Machine-learning estimates, not calculations

{"compound": "hafnon, HfSiO4", "system": "Al occupying one Si site next to the Si vacancy", "method": "ML-HSE06", "remark": "shallow levels aren't counted", "transition level above valence band (0/-1) [eV]": 1.22}
{"compound": "HfZrO4", "space_group": "Pc", "system": "Ca on Hf's site next to Ta on Zr's site, an ordered alloy", "method": "estimated HSE06", "binding energy (positive if they attract) (Ca_Hf(-2) + Ta_Zr(-3) → Ca_Hf–Ta_Zr(-5)) [eV]": -0.62}
{"compound": "monoclinic HfO2", "system": "Na at an interstitial site adjacent to Sc occupying one Hf site", "method": "ML-predicted HSE06", "binding energy, neutral complex from neutral partners [eV]": 5.48}
{"compound": "wurtzite GaN", "system": "Ni interstitial beside an extra, interstitial Ga atom", "method": "ML-predicted HSE06", "complex binding energy for total charge -1 [eV]": 0.82}
{"compound": "4H-SiC", "system": "nearest-neighbour configuration of S occupying one C site and one S atom in place of a host C atom", "method": "surrogate HSE06", "binding energy at E_F = the conduction band's bottom [eV]": 0.27}
{"compound": "GaSb", "system": "F(i) [+1], zinc-blende", "method": "estimated HSE06", "activation energy for migration [eV]": 1.36}
{"compound": "InGaZnO4", "space_group": "P2/m", "system": "fluorine replacing an oxygen atom beside a beryllium atom occupying an indium site, an ordered alloy", "method": "surrogate HSE06", "neutral complex dissociation energy [eV]": 3.04}
{"compound": "tetragonal ZrO2", "system": "As_int in charge state -1", "method": "ML-predicted HSE06", "migration enthalpy [eV]": 0.99}
{"compound": "β-Si3N4", "system": "Y on Si's site next to Zr on Si's site", "method": "ML-HSE06", "energy gain upon Y_Si(-1) + Zr_Si(-1) → Y_Si–Zr_Si(-2) [eV]": -0.31}
{"compound": "wurtzite BeO", "system": "P_O-F_i pair", "method": "ML-estimated HSE06", "remark": "shallow levels aren't counted", "+4/+3 level below the conduction band minimum [eV]": 9.08}
{"compound": "zinc-blende ZnTe", "system": "I(i)^+1", "method": "surrogate r2SCAN", "energy barrier for diffusion (excluding formation) [eV]": 0.93}
{"compound": "Al2O3", "space_group": "C2/m", "system": "Ni_i(+1), θ-phase", "method": "estimated r2SCAN", "migration enthalpy [eV]": 0.15}
{"compound": "alpha-quartz SiO2", "space_group": "P3221", "system": "P on O's site next to interstitial H", "method": "ML-estimated HSE06", "binding energy (positive if they attract) (Fermi level at mid-gap) [eV]": 3.02}
{"compound": "MoS2", "space_group": "P63/mmc", "system": "Re_int [0], bulk 2H", "method": "ML-HSE06", "migration barrier [eV]": 1.45}
{"compound": "tetragonal SrTiO3", "system": "K on Ti's site next to interstitial F", "method": "surrogate HSE06", "remark": "shallow levels aren't counted", "energy of the -2/-4 transition above the valence band top [eV]": 1.69}
{"compound": "GaP", "space_group": "F-43m", "system": "interstitial Se diffusion, zinc-blende, charge 0", "method": "surrogate HSE06", "energy barrier for diffusion (excluding formation) [eV]": 1.12}